# Machine-learning estimates for real and hypothetical materials

ML-r²SCAN run on Fe3 Ge2 Mg1 [P6_3/mmc] finished: absorptive part ε2 of the interband dielectric function averaged from 800 to 2500 nm = 30.0
ML-r²SCAN+rVV10 run on MoIr3Te8 [C2/m] finished: absorptive part ε2 of the interband dielectric function averaged from 800 to 2500 nm = 21.0
ML-r²SCAN run on Ir1 Pd5 Ta2 [Amm2] finished: absorptive part ε2 of the interband dielectric function averaged from 800 to 2500 nm = 26.7
ML-r²SCAN run on Mg5 Ti1 Zn6 [Cmmm] finished: absorptive part ε2 of the interband dielectric function averaged from 800 to 2500 nm = 60.7
ML-r²SCAN run on Ge1 Zn7 [I4/mmm] finished: absorptive part ε2 of the interband dielectric function averaged from 800 to 2500 nm = 61.8
ML-r²SCAN run on B13 Y1 [Pm-3n] finished: absorptive part ε2 of the interband dielectric function averaged from 800 to 2500 nm = 7.1
ML-r²SCAN run on In1 Ir1 Si1 [C2/m] finished: absorptive part ε2 of the interband dielectric function averaged from 800 to 2500 nm = 24.6
ML-r²SCAN run on Ir12 Mg1 Ti3 [P4/mmm] finished: absorptive part ε2 of the interband dielectric function averaged from 800 to 2500 nm = 43.8
ML-r²SCAN run on ScSr3Cu4 [P4/mmm] finished: absorptive part ε2 of the interband dielectric function averaged from 800 to 2500 nm = 19.5
ML-r²SCAN+rVV10 run on Ni1 S4 Se2 V2 [C2/m] finished: absorptive part ε2 of the interband dielectric function averaged from 800 to 2500 nm = 10.7
ML-r²SCAN run on B2 Ni2 Zr1 [C2/c] finished: absorptive part ε2 of the interband dielectric function averaged from 800 to 2500 nm = 38.9
ML-r²SCAN run on Ca3 La1 Mg4 [R-3m] finished: absorptive part ε2 of the interband dielectric function averaged from 800 to 2500 nm = 27.6
ML-r²SCAN run on F2OsRh4B4 [Fmmm] finished: absorptive part ε2 of the interband dielectric function averaged from 800 to 2500 nm = 17.6
ML-r²SCAN+rVV10 run on SrNiAuBi2 [P21/m] finished: absorptive part ε2 of the interband dielectric function averaged from 800 to 2500 nm = 32.7
ML-r²SCAN run on Au2 Ga2 La1 [I4/mmm] finished: absorptive part ε2 of the interband dielectric function averaged from 800 to 2500 nm = 29.1
ML-r²SCAN run on In1 Pt1 Ti4 [P4/mcc] finished: absorptive part ε2 of the interband dielectric function averaged from 800 to 2500 nm = 41.4
ML-r²SCAN run on C5 Hf2 Rh4 [C222] finished: absorptive part ε2 of the interband dielectric function averaged from 800 to 2500 nm = 30.6
ML-r²SCAN run on Pt1 Ru1 Sc1 Sn1 [I-4m2] finished: absorptive part ε2 of the interband dielectric function averaged from 800 to 2500 nm = 13.2
ML-r²SCAN run on ordered Pd7In0.5Ga0.5 [P4/mmm] finished: absorptive part ε2 of the interband dielectric function averaged from 800 to 2500 nm = 48.8
ML-r²SCAN run on Ga3 Re1 Y4 [Pmm2] finished: absorptive part ε2 of the interband dielectric function averaged from 800 to 2500 nm = 33.6
ML-r²SCAN run on HfCr6Ga6 [Imm2] finished: absorptive part ε2 of the interband dielectric function averaged from 800 to 2500 nm = 35.7
ML-r²SCAN run on Al3 Ge4 Sc1 [I4/mmm] finished: absorptive part ε2 of the interband dielectric function averaged from 800 to 2500 nm = 64.7
ML-r²SCAN run on Ga3 Pr1 Ti3 V1 [Pmmn] finished: absorptive part ε2 of the interband dielectric function averaged from 800 to 2500 nm = 32.0
ML-r²SCAN+rVV10 run on CoAgBi [P-3m1] finished: absorptive part ε2 of the interband dielectric function averaged from 800 to 2500 nm = 34.2